Machine-learning estimates, not calculations

Crystal & Symmetry & Case & Method & Remark & Result \\
\hline
gallium(III) nitride (GaN) & - & pair made of Fe on the Ga site and interstitial Mn (Fe$_{\mathrm{Ga}}$–Mn$_{\mathrm{i}}$) & estimated hybrid DFT (HSE06) & shallow levels aren't counted & transition level above valence band (0/-1) 2.96 eV \\
theta-aluminium oxide & C2/m & pair made of Lu on the Al site and a vacancy on the Al sublattice (Lu$_{\mathrm{Al}}$–V$_{\mathrm{Al}}$) & ML-estimated hybrid DFT (HSE06) & shallow levels aren't counted & transition level above valence band (-2/-3) 2.4 eV \\
carbon (C) & Fd$\bar{3}$m & pair made of a substitutional Sc impurity and a substitutional Si impurity (Sc$_{\mathrm{C}}$–Si$_{\mathrm{C}}$) & ML-predicted hybrid DFT (HSE06) & shallow levels aren't counted & transition level above valence band (+1/0) 2.56 eV \\
cubic Y2O3 & Ia-3 & Be on Y's site next to Nb on Y's site & ML-estimated hybrid DFT (HSE06) & shallow levels aren't counted & transition level above valence band (0/-1) 4.45 eV \\
HfO2 & Pca21 & In on Hf's site next to Si on Hf's site & ML-hybrid DFT (HSE06) & shallow levels aren't counted & transition level above valence band (+1/0) 0.63 eV \\
zinc-blende ZnS & F-43m & Cl on S's site next to interstitial N & surrogate hybrid DFT (HSE06) & shallow levels aren't counted & transition level above valence band (+1/0) 0.63 eV \\
4H-carborundum & - & pair made of Ga on the C site and a Si-on-C antisite defect (Ga$_{\mathrm{C}}$–Si$_{\mathrm{C}}$) & ML-estimated hybrid DFT (HSE06) & shallow levels aren't counted & transition level above valence band (+1/0) 1.16 eV \\
HfZrO4 & Pc & S on O's site next to Ta on Hf's site, an ordered alloy & surrogate hybrid DFT (HSE06) & shallow levels aren't counted & transition level above valence band (+3/+1) 1.88 eV \\
α-quartz silicon dioxide & P3$_2$21 & pair made of interstitial Be and a native O interstitial (Be$_{\mathrm{i}}$–O$_{\mathrm{i}}$) & ML-predicted hybrid DFT (HSE06) & shallow levels aren't counted & transition level above valence band (0/-1) 6.54 eV \\
m-zirconium oxide & - & pair made of Li on the Zr site and Sr on the Zr site (Li$_{\mathrm{Zr}}$–Sr$_{\mathrm{Zr}}$) & estimated hybrid DFT (HSE06) & shallow levels aren't counted & transition level above valence band (-1/-3) 1.66 eV \\
rutile germanium oxide & - & pair made of Al on the Ge site and Li on the Ge site (Al$_{\mathrm{Ge}}$–Li$_{\mathrm{Ge}}$) & estimated hybrid DFT (HSE06) & shallow levels aren't counted & transition level above valence band (0/-1) 0.94 eV \\
gallium(III) phosphide (GaP) & - & pair made of Mg on the Ga site and a vacancy on the P sublattice (Mg$_{\mathrm{Ga}}$–V$_{\mathrm{P}}$) & estimated hybrid DFT (HSE06) & shallow levels aren't counted & transition level above valence band (-1/-2) 1.62 eV \\
anatase titania & - & pair made of In on the Ti site and La on the Ti site (In$_{\mathrm{Ti}}$–La$_{\mathrm{Ti}}$) & ML-hybrid DFT (HSE06) & shallow levels aren't counted & transition level above valence band (+2/+1) 0.65 eV \\
cubic indium sesquioxide & - & pair made of Sb on the In site and a vacancy on the In sublattice (Sb$_{\mathrm{In}}$–V$_{\mathrm{In}}$) & surrogate hybrid DFT (HSE06) & shallow levels aren't counted & transition level above valence band (+2/-1) 1.51 eV \\
indium gallium zinc oxide (InGaZnO$_4$) & P2/m & pair made of Y on the In site and a Zn-on-Ga antisite defect (Y$_{\mathrm{In}}$–Zn$_{\mathrm{Ga}}$), chemically ordered alloy & ML-hybrid DFT (HSE06) & shallow levels aren't counted & transition level above valence band (0/-1) 0.65 eV \\
gallium(III) arsenide (GaAs) & - & pair made of La on the Ga site and W on the Ga site (La$_{\mathrm{Ga}}$–W$_{\mathrm{Ga}}$) & ML-estimated hybrid DFT (HSE06) & shallow levels aren't counted & transition level above valence band (+2/+1) 0.38 eV \\
monoclinic gallia & - & pair made of As on the Ga site and N on the O site (As$_{\mathrm{Ga}}$–N$_{\mathrm{O}}$) & estimated hybrid DFT (HSE06) & shallow levels aren't counted & transition level above valence band (+5/+3) 0.46 eV \\
wurtzite AlN & P63mc & Al on N's site next to Mo on Al's site & estimated hybrid DFT (HSE06) & shallow levels aren't counted & transition level above valence band (+6/+5) 0.34 eV \\
zinc telluride (ZnTe) & - & pair made of Nb on the Zn site and Si on the Te site (Nb$_{\mathrm{Zn}}$–Si$_{\mathrm{Te}}$) & ML-estimated hybrid DFT (HSE06) & shallow levels aren't counted & transition level above valence band (-1/-2) 2.06 eV \\
wurtzite BeO & P63mc & Li on Be's site next to W on Be's site & surrogate hybrid DFT (HSE06) & shallow levels aren't counted & transition level above valence band (-2/-3) 8.68 eV \\
gallium(III) antimonide (GaSb) & - & pair made of Cl on the Sb site and Ge on the Ga site (Cl$_{\mathrm{Sb}}$–Ge$_{\mathrm{Ga}}$) & ML-hybrid DFT (HSE06) & shallow levels aren't counted & transition level above valence band (+1/-1) 0.65 eV \\
elemental silicon (Si) & - & pair made of a monovacancy and interstitial vanadium & ML-predicted hybrid DFT (HSE06) & shallow levels aren't counted & transition level above valence band (0/-1) 0.76 eV \\
sinoite (disilicon dinitride oxide) & - & pair made of Cd on the Si site and F on the N site (Cd$_{\mathrm{Si}}$–F$_{\mathrm{N}}$) & ML-estimated hybrid DFT (HSE06) & shallow levels aren't counted & transition level above valence band (-2/-4) 6.46 eV \\
indium(III) phosphide (InP) & - & pair made of Zn on the In site and interstitial Ni (Zn$_{\mathrm{In}}$–Ni$_{\mathrm{i}}$) & ML-hybrid DFT (HSE06) & shallow levels aren't counted & transition level above valence band (+1/0) 0.61 eV \\